Predictions of a model fitted to DFT for known or invented materials

orthorhombic Li1 Mn1 O4 P1 (Cmcm), (001) facet, from the bulk band edges; ML-HSE06 hybrid DFT; VBM depth below vacuum: 6.2 eV
Zn2In2S5 homobilayer; ML-r²SCAN+rVV10 (remark: this method failed a lab check); separation energy per unit area: 0.52 J/m^2
monoclinic Mo1 O6 Sb1 Sr1 (C2/c), temperature: 300 K; ML-r²SCAN+U; monoisotopic lattice thermal conductivity: 3.1 W/(m·K)
In0.25Ga0.75As0.125P0.875/In0.1875Al0.8125P on GaAs(001); ML-HSE06 with spin–orbit coupling (remark: this method failed a lab check); VBM of In0.25Ga0.75As0.125P0.875 relative to In0.1875Al0.8125P: 0.5 eV
Sc3MoMn8 (R3m); ML-r2SCAN meta-GGA; bulk modulus B: 70 GPa
cubic Ca1 Cr4 Se8 Sr1 (F-43m), (110) facet, from the bulk band edges; ML-HSE06 hybrid DFT; VBM depth below vacuum: 5.5 eV
hexagonal Ga1 Ge1 Sn1 (P63/mmc), (0001) facet; ML-r2SCAN meta-GGA; surface energy γ: 0.6 J/m^2
TiO2 (101) [I41/amd] on tetragonal AlGaAs2 (100) [zincblende (110)]; ML-r²SCAN+rVV10 (remark: this method failed a lab check); work of separation per unit area: 0.9 J/m^2
MgBe3Te2S2 (Pnma); ML-HSEsol; static dielectric constant ε0: 8
orthorhombic Ga1 Ge2 Ir1 O5 (Ima2); ML-r²SCAN+U (remark: without LO-TO splitting); highest Γ-point phonon frequency: 798 cm⁻¹
CaGeSe2 (Pmc21); ML-r2SCAN meta-GGA; CBM effective mass: 0.3 mₑ
Co3PdSn4 (P-3m1); ML-r2SCAN meta-GGA; bulk modulus B: 116 GPa
BaSnO3/YLuO3 heterojunction (substrate: GdGaO3(001)); an ML model of a dielectric-dependent hybrid with spin–orbit coupling (remark: this method failed a lab check); CBM of YLuO3 relative to BaSnO3: 3.8 eV
VO5 (C2221); ML-r²SCAN+rVV10; predicted bandgap: 0.6 eV
AmCuO2 (P21/m); ML-r²SCAN and r²SCAN+rVV10; static dielectric constant ε0: 13
trigonal Al1 Ge1 K1 O4 (P31c); ML-r2SCAN meta-GGA; effective mass of a hole (m*h): 4 mₑ
Ti3VN4 (P63/mmc), (10-10) surface; ML-r2SCAN meta-GGA; electron work function: 3.3 eV
C7H12O10PbS (P-1), (011) surface; ML-r2SCAN meta-GGA; VBM depth below vacuum: 6.2 eV
monoclinic Mo6 O20 Zr1 (C2/m); ML-r2SCAN meta-GGA; effective mass of a hole (m*h): 4 mₑ
La2Pd2Zn3Al (Cm); ML-r2SCAN meta-GGA; shear modulus G: 27 GPa
scheelite-type SmAsO4; ML-r²SCAN, quasi-harmonic to first order; r2SCAN-calculated average linear thermal expansivity at T = 300 K: 7 ppm/K
tetragonal Co12 Ge3 W1 (P4/mmm); ML-r2SCAN meta-GGA; Drude plasma energy ħΩ_p: 2.8 eV
Bi12HfTe20 (I23), Bi and Hf on each other's sites, charge: 0; ML-r2SCAN meta-GGA; E_f (close antisite pair): 0.5 eV
rhombohedral As6 Si3 Te1 Zn4 (R3); ML-r²SCANh; ε∞: 10
WSSe monolayer (S side down)/Hf (10-10) interface; ML-r²SCAN+rVV10 with HSE06 band edges (remark: this method failed a lab check); Schottky barrier height for electrons: 0.9 eV
K6CaZn3F14 (P222); ML-r2SCAN meta-GGA; static dielectric constant ε0: 8
monoclinic Cu1 Se4 Si1 (C2/m); ML-r²SCAN+rVV10; ΔHf: -0.2 eV per atom
hexagonal B2 Ru1 Zr1 (P63/mmc); ML-r2SCAN meta-GGA; predicted bandgap: 0.0 eV
tetragonal Cl4 Cs2 S1 (I4/mmm), neutral v_S center, S-rich chemical potentials; ML-r²SCAN+rVV10; E_f: 1.0 eV
trigonal Ca1 Ce1 Cl6 Rb1 (P-31c); ML-HSE06 hybrid DFT; predicted bandgap: 4.8 eV
NbIr3/Ge (100) Schottky junction; ML-r2SCAN meta-GGA; interfacial energy σ: 1.1 J/m^2
crystalline MoAlN2 electrode on a-ZrO2; ML-r2SCAN meta-GGA (remark: a learned potential made the glass; this method failed a lab check); effective workfunction Φ_eff: 3.7 eV